Read every value below as a machine-learned estimate of what the stated method would give, not as a calculation or measurement. Some random noise has been added.

For W at a site normally held by Si immediately neighbouring one Li atom in place of a host Ge atom in SiGe (F-43m), the binding energy (separated minus paired, all defects neutral) expected from ML-estimated HSE06 is 2.6 eV.
The ML-estimated HSE06 functional places the pair binding strength (energy by which the neutral pair lies below its separate neutral constituents) for a single Hf atom replacing Ga immediately neighbouring C on the As sublattice in In0.5Ga0.5As, with In and Ga in alternate (001) planes (the real alloy is mostly random) at 1.5 eV.
When an extra Zr atom between lattice sites paired with the C_i defect at nearest-neighbour distance in GaN (P63mc) is treated with ML-estimated HSE06, the pair binding strength (energy by which the neutral pair lies below its separate neutral constituents) is 2.79 eV.
The ML-estimated r2SCAN data give the interfacial segregation energy (energy at the preferred interface site, taking the semiconductor interior as zero) for the amorphous Al0.8Y0.2O1.5/Ge(001) heterointerface hosting an interstitial Mn atom (remark: an idealized interface; a learned potential made the glass) as about -1.1 eV.
In this work, the relaxed adhesion energy (work per area to split the interface, minimized over which surface keeps the impurity) for the Sc(0001)/CrB-type VB(101) interface after the addition of Mn at a coverage of 0.14 ML (remark: not checked against measurements) at the ML-estimated r2SCAN level is about 3.43 J/m2.
For the first-neighbour pair formed by one Cl atom in place of a host O atom and interstitial Mo in rutile SnO2, the pairing energy (isolated neutral defects minus neutral pair, positive if bound) expected from ML-estimated HSE06 is -0.93 eV.
The short answer is that the ML-estimated HSE06 binding energy (neutral pair relative to its separate neutral parts, positive if bound) for one Mo atom in an interstitial position and a single Ru interstitial in adjacent positions in the litharge-type SnO lattice is 1.2 eV.
At the ML-estimated HSE06 level, the complex binding energy (sum of the two neutral formation energies minus that of the neutral pair) for interstitial Nb next to Se at a site normally held by Ge in Ge is 1.0 eV.
ML-estimated r2SCAN puts the interface segregation energy (lowest-energy interface site minus semiconductor bulk site) for amorphous Sc0.9Al0.1O1.5 on Si(001) with C on the Si sublattice at the interface (remark: an idealized interface; a learned potential made the glass) at -1.1 eV.
Using ML-estimated HSE06, we find that the neutral-pair binding energy for the nearest-neighbour pair of a substitutional Ru atom and the Zn-on-Si substitution in Si (Fd-3m) is 0.7 eV.
Within the ML-estimated r2SCAN approximation, the relaxed film-substrate work of separation for Os(0001) on Pt-ended delafossite-type PtCoO2(0001) with F at a coverage of 0.57 ML between them (remark: not checked against measurements) takes the value 1.8 J/m².
When Cu(111) deposited over an amount of S equivalent to 3/4 ML on RhSi(001) (FeSi structure) (remark: not checked against measurements) is treated with ML-estimated r2SCAN, the interfacial work of separation is 0.9 J/m².
The relaxed work of separation (impurity left on the energetically preferred surface) obtained with ML-estimated r2SCAN+rVV10 for the Au(111)/baddeleyite-type HfO2(-111) boundary decorated with C at a dose of 4.6e14 cm^-2 (remark: this method failed a lab check: a work of adhesion's change between two substrates) is about 0.33 J/m2.
[ML-estimated r2SCAN+rVV10] The work of adhesion (energy per area to part the interface into relaxed surfaces, leaving the impurity where the energy is lower) for the interface between Sn(100) and ZrO2(210) (polar orthorhombic hafnia structure) containing B at a dose of 1.4e15 cm^-2 (remark: this method failed a lab check: a work of adhesion's change between two substrates) is 1.22 J/m2.
Going by ML-estimated r2SCAN+rVV10, the relaxed film-substrate work of separation for the interface between Pb(111) and rock salt-type NaCl(001) containing Cl at an areal density of 10.5 nm^-2 (remark: this method failed a lab check: a work of adhesion's change between two substrates) should be 0.4 J/m2.
